Output of a DFT surrogate (not simulated directly)

Calculations on a neutral vacant S site (Vac_{S}) in Ag₂ScBS₄ in I-4 (μ_S at the S-rich limit) with ML-DFT (r2SCAN) yield a formation energy of 2.68 eV. Calculations on C₃H₁₀N₂TeZn in Pbcm with ML-r2SCAN+rVV10 yield a mean electron effective mass of 0.80 electron masses. Calculations on NbCr₂ on AlP(001) with ML-DFT (r2SCAN) yield an interface energy of 0.82 J/m². Calculations on BaSr2Ni4 in Immm with ML-DFT (r2SCAN) yield a bulk modulus of 38.6 GPa. With ML-hybrid DFT (HSE06), we obtain for LiWO₃ in R3c a predicted band gap of 0.08 eV. Calculations on monoclinic ErP₅O₁₄ with ML-DFT (r2SCAN) (remark: without LO-TO splitting) yield a highest zone-center phonon frequency of 1404 cm⁻¹. With ML-DFT (r2SCAN), we obtain for Ba₃Er₄Pt₃ in P6₃mc a bulk modulus of 36.9 GPa. With ML-r2SCAN+rVV10 with HSE06 band edges, we obtain for the BP(111)B/ZrSe₂(0001) interface a valence offset (film less substrate) of 0.08 eV. Calculations on benavidesite (Pb₄MnSb₆S₁₄) with ML-DFT (r2SCAN) yield a formation energy of -0.51 eV per atom. With ML-DFT (r2SCAN), we obtain for MgIn₃Ga₄ in C2/m a shear modulus of 8.4 GPa. Calculations on Nb₂Pt in Cmcm with ML-DFT (r2SCAN) yield a bulk modulus of 222 GPa. With ML-DFT (r2SCAN), we obtain for the (100) face of CrNbO₄ in I4₁md an ionization potential of 6.39 eV.